Estimates from a network trained on simulations for real and hypothetical materials

ML-r²SCAN+U run on Ba2ZnIrO6 (Fm-3m) finished: minimum lattice thermal conductivity = 1.10 W/(m K)
ML-DFT (r2SCAN) run on Sr-Pt-Pd compound Sr₅Pt₂Pd (P3̄m1) (remark: probably metallic, and in good metals electrons carry most of the heat) finished: minimum lattice thermal conductivity = 0.331 W/(m K)
ML-DFT (r2SCAN) run on Mg-Rh-Cu-Zn compound MgRhCuZn (Pmmm) (remark: probably metallic, and in good metals electrons carry most of the heat) finished: minimum lattice thermal conductivity = 1.06 W/(m K)
ML-DFT (r2SCAN) run on NiPt5P (P4/mmm) (remark: probably metallic, and in good metals electrons carry most of the heat) finished: minimum lattice thermal conductivity = 0.796 W/(m K)
ML-DFT (r2SCAN) run on Zn-Rb-Bi compound Zn₄Rb₃Bi (R3̄m) finished: minimum lattice thermal conductivity = 0.264 W/(m K)
ML-DFT (r2SCAN) run on La2Sb (I4/mmm) (remark: probably metallic, and in good metals electrons carry most of the heat) finished: minimum lattice thermal conductivity = 0.422 W/(m K)
ML-r²SCAN+rVV10 run on As₄O₆S₄ (I4̄c2) finished: minimum lattice thermal conductivity = 0.396 W/(m K)
ML-DFT (r2SCAN) run on Na₁₂H₂C₃N₁₀ (C2/m) finished: minimum lattice thermal conductivity = 1.22 W/(m K)
ML-DFT (r2SCAN) run on Si₇Ni₆Ge (C2/m) (remark: probably metallic, and in good metals electrons carry most of the heat) finished: minimum lattice thermal conductivity = 1.42 W/(m K)
ML-DFT (r2SCAN) run on Rh-Ni-In compound RhNi₄In (F4̄3m) (remark: probably metallic, and in good metals electrons carry most of the heat) finished: minimum lattice thermal conductivity = 1.14 W/(m K)
ML-DFT (r2SCAN) run on U-In-Ga-Sn compound U₂InGaSn₈ (Amm2) (remark: probably metallic, and in good metals electrons carry most of the heat) finished: minimum lattice thermal conductivity = 0.465 W/(m K)
ML-DFT (r2SCAN) run on Mg₂ScV₃N₆ (magnesium scandium vanadium nitride) (C2/m) (remark: probably metallic, and in good metals electrons carry most of the heat) finished: minimum lattice thermal conductivity = 2.69 W/(m K)
ML-DFT (r2SCAN) run on CdLa₄OS₆ (P6₃mc) finished: minimum lattice thermal conductivity = 0.630 W/(m K)
ML-DFT (r2SCAN) run on Ti₂S₃ (titanium sulfide) (C2/m) (remark: probably metallic, and in good metals electrons carry most of the heat) finished: minimum lattice thermal conductivity = 1.21 W/(m K)
ML-DFT (r2SCAN) run on Sr₄As₃PPd₁₂ (Pmmn) (remark: probably metallic, and in good metals electrons carry most of the heat) finished: minimum lattice thermal conductivity = 0.634 W/(m K)
ML-DFT (r2SCAN) run on NbIn2MoPd2S6 (Cmcm) (remark: probably metallic, and in good metals electrons carry most of the heat) finished: minimum lattice thermal conductivity = 0.701 W/(m K)
ML-DFT (r2SCAN) run on Sr-Mg-Sc compound SrMg₂Sc₂ (I4/mmm) (remark: probably metallic, and in good metals electrons carry most of the heat) finished: minimum lattice thermal conductivity = 0.602 W/(m K)
ML-r²SCAN+rVV10 run on Sc₈Te₃ (scandium telluride) (P2/m) (remark: probably metallic, and in good metals electrons carry most of the heat) finished: minimum lattice thermal conductivity = 0.722 W/(m K)
ML-r²SCAN+U run on SrInNbO5 (C2/c) finished: minimum lattice thermal conductivity = 0.95 W/(m K)
ML-DFT (r2SCAN) run on Mg6Ga2Ir4Pd3N (P-4m2) (remark: probably metallic, and in good metals electrons carry most of the heat) finished: minimum lattice thermal conductivity = 0.91 W/(m K)
ML-DFT (r2SCAN) run on V-Ir-Pt compound VIr₃Pt₄ (C2/m) (remark: probably metallic, and in good metals electrons carry most of the heat) finished: minimum lattice thermal conductivity = 0.96 W/(m K)
ML-DFT (r2SCAN) run on Hf3ZrC2Se2 (P3m1) (remark: probably metallic, and in good metals electrons carry most of the heat) finished: minimum lattice thermal conductivity = 1.08 W/(m K)
ML-DFT (r2SCAN) run on Ti4Mn3Fe (P4/mmm) (remark: probably metallic, and in good metals electrons carry most of the heat) finished: minimum lattice thermal conductivity = 1.12 W/(m K)
ML-DFT (r2SCAN) run on Ti6Ru5Rh (Immm) (remark: probably metallic, and in good metals electrons carry most of the heat) finished: minimum lattice thermal conductivity = 1.30 W/(m K)
ML-DFT (r2SCAN) run on Fe3Au (P2/m) (remark: probably metallic, and in good metals electrons carry most of the heat) finished: minimum lattice thermal conductivity = 0.86 W/(m K)
ML-DFT (r2SCAN) run on Sm6PuSb2N3O12 (I-4) finished: minimum lattice thermal conductivity = 1.04 W/(m K)
ML-DFT (r2SCAN) run on Ti₂Zn₂N (titanium zinc nitride) (P3̄m1) (remark: probably metallic, and in good metals electrons carry most of the heat) finished: minimum lattice thermal conductivity = 1.35 W/(m K)
ML-DFT (r2SCAN) run on RhPd₂CoGa₂Y₂ (C2/m) (remark: probably metallic, and in good metals electrons carry most of the heat) finished: minimum lattice thermal conductivity = 0.734 W/(m K)
ML-r²SCAN+rVV10 run on Cs₄Al₂S₅ (cesium aluminum sulfide) (Cmce) finished: minimum lattice thermal conductivity = 0.340 W/(m K)
ML-DFT (r2SCAN) run on Y-Fe-Rh compound Y₃FeRh₂ (P4/mmm) (remark: probably metallic, and in good metals electrons carry most of the heat) finished: minimum lattice thermal conductivity = 0.663 W/(m K)
ML-DFT (r2SCAN) run on TiVAs (titanium vanadium arsenide) (Pnma) (remark: probably metallic, and in good metals electrons carry most of the heat) finished: minimum lattice thermal conductivity = 1.34 W/(m K)
ML-DFT (r2SCAN) run on Mo-Co-Ir-Pt compound MoCoIrPt (I4̄m2) (remark: probably metallic, and in good metals electrons carry most of the heat) finished: minimum lattice thermal conductivity = 1.08 W/(m K)